Machine-learning estimates, not calculations

formula	symmetry	case	theory	remark	result
wurtzite AlN	P63mc	In on Al's site next to Na on Al's site	estimated HSE06	-	binding energy of the complex (positive = bound) for neutral defects 0.06 eV
ZrSiO4	I41/amd, tetragonal	V_Si–Ni_i center	surrogate HSE06	shallow levels aren't counted	(3−/2−) defect level above the top of the valence band 3.64 eV
HfZrO4	Pc	Ca on Zr's site next to Mg on Zr's site, an ordered alloy	surrogate HSE06	shallow levels aren't counted	(4−/2−) defect level above the top of the valence band 1.84 eV
m-ZrO2	-	Al_Zr–Re_Zr center	ML-predicted HSE06	-	binding energy of the complex (positive = bound) for Al_Zr¹⁻ + Re_Zr¹⁻ → (Al_Zr–Re_Zr)²⁻ -0.02 eV
c-BN	-	V_B–Cr_i center	ML-HSE06	shallow levels aren't counted	(0/1+) defect level above the top of the valence band 2.05 eV
molybdenite (MoS2)	P63/mmc, hexagonal	Ge_Mo–Mg_Mo center	surrogate HSE06	shallow levels aren't counted	(2−/1−) defect level above the top of the valence band 0.52 eV
zinc blende BAs	-	interstitial tantalum diffusion, charge state 0	surrogate r2SCAN	-	migration barrier 2.59 eV
zinc blende InP	F-43m, cubic	Li_In–Nb_In center	ML-HSE06	shallow levels aren't counted	(1−/0) defect level above the top of the valence band 1.28 eV
corundum Al2O3	-	interstitial nickel diffusion, charge state +1	estimated r2SCAN	-	migration barrier 2.09 eV
monoclinic HfO2	P21/c	Ca on Hf's site next to Ca on Hf's site	ML-predicted HSE06	-	binding energy of the complex (positive = bound) for Ca_Hf²⁻ + Ca_Hf⁰ → (Ca_Hf–Ca_Hf)²⁻ 0.86 eV
fcc Al	-	aluminum-vacancy-assisted migration of aluminum-site sulfur	surrogate r2SCAN	-	migration barrier 1.06 eV
anatase TiO2	-	S_O–Li_i center	ML-estimated HSE06	shallow levels aren't counted	(7+/8+) defect level below the bottom of the conduction band 3.14 eV
4H-SiC	-	In_C–Fe_i center	ML-estimated HSE06	shallow levels aren't counted	(1+/2+) defect level above the top of the valence band 0.6 eV
rhombohedral perovskite LaAlO3	-	K_Al–Fe_i center	estimated HSE06	shallow levels aren't counted	(1+/2+) defect level above the top of the valence band 1.04 eV
beta-Ga2O3	C2/m, monoclinic	C_O–Cu_Ga center	surrogate HSE06	shallow levels aren't counted	(4+/5+) defect level above the top of the valence band 0.73 eV
orthorhombic YF3	-	interstitial rhenium diffusion, charge state +2	ML-HSE06	-	migration barrier 2.05 eV
α-GaN	-	P_Ga–P_N center	estimated HSE06	shallow levels aren't counted	(0/2+) defect level below the bottom of the conduction band 0.47 eV
alpha-quartz GeO2	-	Te_O–Zr_Ge center	ML-predicted HSE06	-	binding energy of the complex (positive = bound) for Te_O³⁺ + Zr_Ge¹⁺ + h⁺ → (Te_O–Zr_Ge)⁵⁺ 1.86 eV
wurtzite ZnO	P63mc, hexagonal	Be_Zn–N_O center	ML-HSE06	shallow levels aren't counted	(0/3+) defect level above the top of the valence band 0.78 eV
zinc blende GaSb	-	interstitial beryllium diffusion, charge state 0	estimated r2SCAN	-	migration barrier 0.63 eV
zinc blende AlAs	-	arsenic-vacancy-assisted migration of arsenic-site fluorine, charge state +1	ML-estimated r2SCAN	-	migration barrier 2.88 eV
2H-WS2	P63/mmc	B on W's site next to Be on W's site	ML-HSE06	-	binding energy of the complex (positive = bound) for B_W¹⁻ + Be_W²⁻ → (B_W–Be_W)³⁻ -0.5 eV
cubic ZnS	-	Sn_Zn–Cr_i center	surrogate HSE06	shallow levels aren't counted	(3+/4+) defect level above the top of the valence band 0.15 eV
fcc Pt	-	platinum-vacancy-assisted migration of platinum-site gold	estimated r2SCAN	-	migration barrier 1.4 eV
β-Si3N4	-	Y_Si–Zn_Si center	ML-HSE06	-	binding energy of the complex (positive = bound) for EF = Ev + Eg/2 -1.16 eV
Cu2O	Pn-3m	Ga on Cu's site next to interstitial Fe	ML-estimated HSE06	-	binding energy of the complex (positive = bound) for neutral defects 0.12 eV
bixbyite Sc2O3	-	B_Sc–Cr_i center	ML-HSE06	shallow levels aren't counted	(2−/1−) defect level above the top of the valence band 5.17 eV
In2O3	Ia-3	I migration by the vacancy mechanism, bixbyite, on O's site, paired with a vacancy of O, charge +3	ML-estimated HSE06	-	migration barrier 2.41 eV
zinc-blende SiGe	F-43m	vacancy of Si next to interstitial Li, an ordered alloy	ML-predicted HSE06	shallow levels aren't counted	(0/1+) defect level below the bottom of the conduction band 1.08 eV
sphalerite ZnTe	-	Si_Zn–F_i center	ML-HSE06	-	binding energy of the complex (positive = bound) for Si_Zn²⁺ + F_i¹⁻ → (Si_Zn–F_i)¹⁺ 0.93 eV
InGaZnO4	P2/m	Ti on Ga's site next to a vacancy of Ga, an ordered alloy	ML-estimated HSE06	shallow levels aren't counted	(2−/1−) defect level above the top of the valence band 1.31 eV
diamond cubic Si	-	Au_Si–Hf_Si center	surrogate HSE06	-	binding energy of the complex (positive = bound) for neutral defects 0.7 eV